Estimated by a model fitted to DFT

ferroelectric orthorhombic HfO2, Lu_Hf-Lu_Hf pair; ML-estimated HSE06 (remark: shallow levels aren't counted); ε(+1/0) referenced to the valence band edge 0.47 eV
SiC, Bi substituting C and migrating via a C vacancy carrying total charge 0, 3C; ML-r2SCAN; migration enthalpy 5.58 eV
wurtzite GaN, complex of an As atom occupying a N site and a F_N substitution; surrogate HSE06; pair binding energy at total charge 0 0.84 eV
zinc-blende GaAs in F-43m, C_i defect paired with Si at a site normally held by Ga at nearest-neighbour distance; ML-estimated HSE06 (remark: shallow levels aren't counted); 0/-1 level relative to the VBM 1.24 eV
orthorhombic Si2N2O, substitutional Li on the Si site and one Hf atom in place of a host Si atom on neighbouring sites; estimated HSE06 (remark: shallow levels aren't counted); ε(-1/-2) above the valence band maximum 2.78 eV
molybdenite (MoS2) in P63/mmc, La_Mo-Si_S complex; ML-estimated HSE06 (remark: shallow levels aren't counted); distance of the 0/-1 level below the conduction band 0.72 eV
bixbyite Sc2O3, complex of I in place of one O atom and interstitial Sc; estimated HSE06; stabilization energy of the pair in I_O(-1) + Sc_i(+1) → I_O–Sc_i(0) 1.09 eV
silicon, Lu on the Si sublattice and substitutional Pt on the Si site side by side; ML-predicted HSE06 (remark: shallow levels aren't counted); 0/-1 transition level relative to the CBM (downward) 0.31 eV